{"compound": "a-Si-Ti-Ta-O-N (cation ratio Si:Ti:Ta = 86:7:7, N/(N+O) = 0.2)", "method": "ML-r2SCAN", "remark": "a learned potential made the glass", "ΔEf [eV/atom]": -2.5}
{"compound": "amorphous Si55Ta45 oxynitride with 17% N", "method": "ML-r2SCAN", "remark": "a learned potential made the glass", "ΔEf [eV/atom]": -2.5}
{"compound": "a-As–Sb–Te (14 at.% As, 7 at.% Sb and 79 at.% Te)", "method": "ML-r²SCAN+D3", "remark": "a learned potential made the glass", "ΔEf [eV/atom]": 0.1}
{"compound": "a-Si0.46Sr0.32Al0.13Ti0.09Ox", "method": "ML-r2SCAN", "remark": "a learned potential made the glass", "ΔEf [eV/atom]": -3.1}
{"compound": "a-Ti0.44Si0.3Al0.26Ox", "method": "ML-r2SCAN", "remark": "a learned potential made the glass", "ΔEf [eV/atom]": -3.0}
{"compound": "a-Si-Ta-O-N (cation ratio Si:Ta = 82:18, N/(N+O) = 0.28)", "method": "ML-r2SCAN", "remark": "a learned potential made the glass", "ΔEf [eV/atom]": -2.3}
{"compound": "amorphous As27Ge29Ga7S37", "method": "ML-r²SCAN+D3", "remark": "a learned potential made the glass", "ΔEf [eV/atom]": -0.2}
{"compound": "a-Ga–As–Sb–Se (8 at.% Ga, 8 at.% As, 8 at.% Sb and 76 at.% Se)", "method": "ML-r²SCAN+D3", "remark": "a learned potential made the glass", "ΔEf [eV/atom]": -0.1}
{"compound": "a-La0.55Mg0.35Si0.1Ox", "method": "ML-r2SCAN", "remark": "a learned potential made the glass", "ΔEf [eV/atom]": -3.3}
{"compound": "amorphous As27Si10Se49S14", "method": "ML-r²SCAN+D3", "remark": "a learned potential made the glass", "ΔEf [eV/atom]": -0.2}
{"compound": "a-Ge–Si–Sb–S (23 at.% Ge, 14 at.% Si, 5 at.% Sb and 58 at.% S)", "method": "ML-r²SCAN+D3", "remark": "a learned potential made the glass", "ΔEf [eV/atom]": -0.4}
{"compound": "a-Si-Sc-Ti-O-N (cation ratio Si:Sc:Ti = 70:24:6, N/(N+O) = 0.38)", "method": "ML-r2SCAN", "remark": "a learned potential made the glass", "ΔEf [eV/atom]": -2.3}